Rough figures, taken from calculations and perturbed at random

monoclinic ZrO2, nearest-neighbor pair of a magnesium atom occupying a zirconium site and substitutional carbon on the oxygen sublattice by approximate HSE06 (remark: C_O(+6) may not be converged) → fixed-charge binding energy (q = +4) 3.81 eV
wurtzite AlN [P63mc], C_N substitution next to Si substituting for Al by approximate HSE06 → pair binding energy (C_N(-1) + Si_Al(+1) → C_N–Si_Al(0)) 1.61 eV
α-Al2O3, Cl substituting for O as a nearest neighbour of N at a site normally held by O by approximate HSE06 (remark: Cl_O–N_O(+4) may not be converged; the host may rearrange around Cl_O–N_O(+4)) → stabilization energy of the pair in Cl_O(+1) + N_O(+3) → Cl_O–N_O(+4) -0.39 eV
monoclinic HfO2, nearest-neighbour pair of substitutional La on the Hf site and Ba substituting for Hf by approximate HSE06 → binding energy for Ba_Hf(-2) + La_Hf(-1) → Ba_Hf–La_Hf(-3) -0.43 eV
HfZrO4 [Pc], Sc_Hf-Ta_Hf complex, an ordered alloy by approximate HSE06 → pair binding energy for a Fermi level at mid-gap -0.34 eV
molybdenite (MoS2) [P63/mmc], one Re atom in place of a host Mo atom adjacent to a single F atom replacing S by approximate HSE06 (remark: the donor level of Re_Mo is probably too deep) → binding energy of the pair in charge state 0 0.97 eV
monoclinic Ga2O3, complex of Be replacing a Ga atom and F replacing an O atom by approximate HSE06 → binding energy of the +1 complex 0.01 eV
α-quartz SiO2, one H atom in an interstitial position in the first coordination shell of a single F interstitial by approximate HSE06 (remark: F_i can rearrange into a lower defect) → fixed-charge binding energy for F_i(0) + H_i(+1) → F_i–H_i(+1) 0.55 eV
Si2N2O [Cmc21], substitutional C on the N site adjacent to the N_O substitutional defect by approximate HSE06 → E_B (neutral) -0.07 eV
wurtzite GaN, interstitial N atom with Mn occupying one Ga site as its nearest neighbour by approximate HSE06 → reaction energy gain for Mn_Ga(-1) + N_i(+1) → Mn_Ga–N_i(0) 2.02 eV
InGaZnO4 [P2/m], extra O atom between lattice sites and Sn on the Ga sublattice on neighbouring sites, an ordered alloy by approximate HSE06 → Fermi-level-dependent binding energy at the conduction band's bottom 1.35 eV
4H-SiC [P63mc], F on C's site next to vanadium (V, which isn't a vacancy) on Si's site by approximate HSE06 → binding energy of the complex (positive means attraction) for E_F at midgap 0.76 eV
diamond cubic Si [Fd-3m], In in place of one Si atom beside As substituting for Si by approximate HSE06 → binding energy for As_Si(+1) + In_Si(-1) → As_Si–In_Si(0) 0.89 eV
wurtzite ZnO, Ag on Zn's site next to interstitial H by approximate HSE06 → E_B (neutral) 2.66 eV
cubic BN, complex of Mg at a site normally held by B and the B monovacancy at nearest-neighbour separation by approximate HSE06 (remark: Mg_B–v_B can rearrange into a lower defect) → energy released by the reaction Mg_B(-1) + v_B(0) → Mg_B–v_B(-1) 0.11 eV
ZrSiO4 [I41/amd], nearest-neighbor pair of the O vacancy and Y replacing a Zr atom by approximate HSE06 → E_B (neutral) 2.85 eV
zinc-blende GaAs [F-43m], Si substituting for Ga next to the Be_Ga substitutional defect by approximate HSE06 → Fermi-level-dependent binding energy at the valence band's top 0.14 eV
zinc-blende AlAs [F-43m], single C atom replacing As next to a vacant As site by approximate HSE06 → defect-pair binding energy for C_As(-1) + v_As(+1) → C_As–v_As(0) 0.72 eV
germanium, nearest-neighbor pair of P in place of one Ge atom and B at a Ge site by approximate HSE06 → binding energy (Fermi level at the valence band's top) -0.08 eV
cubic Y2O3 [Ia-3], V_O-V_O pair by approximate HSE06 → binding energy for E_F pinned at mid-gap -0.38 eV
zircon-type HfSiO4, substitutional F on the O sublattice beside a F atom occupying an O site by approximate HSE06 → binding energy (positive if they attract) (F_O(+1) + F_O(+1) → F_O–F_O(+2)) -0.03 eV
β-Si3N4 [P63/m], Ge substituting for Si directly beside an interstitial O atom by approximate HSE06 → binding energy (positive if they attract) (between neutral defects) 0.09 eV